Estimated by a model fitted to DFT

With surrogate r2SCAN+rVV10, we obtain for the WTe$_{2}$(001) (Pmn2$_{1}$)/CdSe(100) (F-43m) interface (remark: this method failed a lab check: work of separation) a W$_{sep}$ of 0.34 J/m^2.
With surrogate r2SCAN+rVV10, we obtain for the CaHI(001) (P4/nmm)/RuSe$_{2}$(100) (Pa-3) interface a W$_{sep}$ of 0.62 J/m^2.
With surrogate r2SCAN+rVV10, we obtain for R-3c InF3(10-14) on R3m KBrO3(11-20) a W$_{sep}$ of 0.85 J/m^2.
Calculations on C2/c BiVO4(010) on I4/mmm Ba2ZrS4(001) with surrogate r2SCAN+rVV10 yield a W$_{sep}$ of 0.94 J/m^2.
With surrogate r2SCAN+rVV10, we obtain for Ba(110) on MoN(10−10) (δ-MoN structure) (remark: this method has passed no lab check, and failed one on pairs that react) a W$_{sep}$ of 1.86 J/m^2.
Calculations on the Al(100) (Fm-3m)/CrN(100) (Fm-3m) interface with surrogate r2SCAN+rVV10 (remark: this method failed a lab check: work of separation) yield a W$_{sep}$ of 1.41 J/m^2.
With surrogate r2SCAN+rVV10, we obtain for a film of Ca(111) on zinc blende-type SiC(110) (remark: this method failed its lab check) a W$_{sep}$ of 2.35 J/m^2.
With surrogate r2SCAN+rVV10, we obtain for the ZnSnAs$_{2}$(110) (I-42d)/Mg$_{2}$Sn(110) (Fm-3m) interface a W$_{sep}$ of 1.09 J/m^2.
Calculations on Fm-3m TaC(100) on I4/mmm La2BiO2(101) with surrogate r2SCAN+rVV10 yield a W$_{sep}$ of 1.18 J/m^2.
With surrogate r2SCAN+rVV10, we obtain for Imm2 Cu2SnTe3(121) on I-43m Pd16S7(110) a W$_{sep}$ of 1.79 J/m^2.
Calculations on the BaMoO$_{3}$(100) (Pm-3m)/HfRu(100) (Pm-3m) interface with surrogate r2SCAN+rVV10 yield a W$_{sep}$ of 3.66 J/m^2.
Calculations on the TiSi$_{2}$(001) (Cmcm)/Sr$_{2}$Sn(001) (Pnma) interface with surrogate r2SCAN+rVV10 (remark: this method failed a lab check: work of separation) yield a W$_{sep}$ of 1.12 J/m^2.
With surrogate r2SCAN+rVV10, we obtain for P4/mmm MnPt(110) on P-3m1 AgScSe2(10-14) (remark: this method failed a lab check: work of separation) a W$_{sep}$ of 1.64 J/m^2.
With surrogate r2SCAN+rVV10, we obtain for the Nb$_{2}$GaC(0001) (P6$_{3}$/mmc)/LaH$_{2}$(110) (Fm-3m) interface a W$_{sep}$ of 1.96 J/m^2.
With surrogate r2SCAN+rVV10, we obtain for P42/mnm CoGa3(100) on Fm-3m NaCl(100) (remark: this method failed a lab check: work of separation) a W$_{sep}$ of 0.38 J/m^2.
With surrogate r2SCAN+rVV10, we obtain for the YRh$_{2}$(100) (Fd-3m)/GdAlO$_{3}$(001) (Pnma) interface (remark: this method failed a lab check: work of separation) a W$_{sep}$ of 1.98 J/m^2.
With surrogate r2SCAN+rVV10, we obtain for Pm-3m TmAu(100) on P42/nmc Zn3P2(001) (remark: this method failed a lab check: work of separation) a W$_{sep}$ of 2.31 J/m^2.
With surrogate r2SCAN+rVV10, we obtain for the PdCoO$_{2}$(0001) (R-3m)/Pt$_{3}$Ge(101) (I4/mcm) interface a W$_{sep}$ of 4.36 J/m^2.
Calculations on I4/mcm Zr2Ni(110) on Pa-3 PdSb2(100) with surrogate r2SCAN+rVV10 yield a W$_{sep}$ of 2.95 J/m^2.
Calculations on the Pd$_{7}$Se$_{2}$(100) (P2$_{1}$/c)/SnS$_{2}$(0001) (P-3m1) interface with surrogate r2SCAN+rVV10 (remark: this method failed a lab check: work of separation) yield a W$_{sep}$ of 0.88 J/m^2.
Calculations on the Cr$_{5}$B$_{3}$(001) (I4/mcm)/Nb$_{5}$N$_{6}$(10-10) (P6$_{3}$/mcm) interface with surrogate r2SCAN+rVV10 yield a W$_{sep}$ of 5.04 J/m^2.
With surrogate r2SCAN+rVV10, we obtain for the Ta$_{2}$GaC(0001) (P6$_{3}$/mmc)/Li$_{2}$CeN$_{2}$(0001) (P-3m1) interface (remark: this method failed a lab check: work of separation) a W$_{sep}$ of 1.09 J/m^2.
With surrogate r2SCAN+rVV10, we obtain for the Fe$_{3}$Al(100) (Fm-3m)/ZrPtGe(101) (Pnma) interface a W$_{sep}$ of 4 J/m^2.
With surrogate r2SCAN+rVV10, we obtain for the TaSe$_{3}$(10-1) (P2$_{1}$/m)/TiC(100) (Fm-3m) interface a W$_{sep}$ of 0.33 J/m^2.